Surrogate-model predictions

monoclinic HfO2, Se-on-O substitution as a nearest neighbour of N substituting for O by ML-estimated HSE06 → complex binding energy for total charge +1 1.85 eV
beta-Ga2O3, complex of one La atom in place of a host Ga atom and Zn occupying one Ga site at nearest-neighbour separation by ML-predicted HSE06 → binding energy, neutral complex from neutral partners 0.33 eV
bulk hexagonal BN, single Si atom replacing B directly beside the Na-on-B substitution by estimated HSE06 → binding energy of the -3 complex -0.03 eV
3C-carborundum [F-43m, no. 216], complex formed by an Al atom occupying a Si lattice site and a vanadium interstitial by ML-HSE06 hybrid DFT → binding energy (positive if they attract) (Al_Si(-1) + vanadium_i(+3) → Al_Si–vanadium_i(+2)) 1.95 eV
beta-Si3N4 [P63/m], substitutional calcium on the silicon sublattice paired with manganese on the silicon site by ML-HSE06 (remark: shallow levels aren't counted) → E(-2/-3) − E_VBM 3.43 eV
wurtzite AlN, Fe_Al substitution next to a Fe_Al substitution by ML-predicted HSE06 → binding energy evaluated at the conduction band's bottom -0.31 eV
monoclinic ZrO2 [P21/c], nearest-neighbour configuration of an extra Cu atom between lattice sites and a single Na atom replacing Zr by surrogate HSE06 → binding energy of the pair in charge state 0 2.01 eV
diamond cubic Si, interstitial Cu atom and one Cu atom in an interstitial position on neighbouring sites by ML-HSE06 (remark: shallow levels aren't counted) → +1/0 level below the conduction band minimum 0.47 eV
hexagonal GaN, substitutional W on the Ga sublattice beside Se in place of one N atom by estimated HSE06 (remark: shallow levels aren't counted) → +2/+1 charge-state transition energy above the VBM 2.19 eV
rhombohedral LaAlO3, nearest-neighbor pair of a V_Al vacancy and yttrium replacing a lanthanum atom by surrogate HSE06 → neutral binding energy 0.16 eV
α-Al2O3, H_i defect and the B-on-Al substitution side by side by estimated HSE06 → fixed-charge binding energy for B_Al(0) + H_i(+1) → B_Al–H_i(+1) 0.99 eV
GaSb, interstitial W in charge state 0, zinc-blende by estimated HSE06 → diffusion barrier 1.25 eV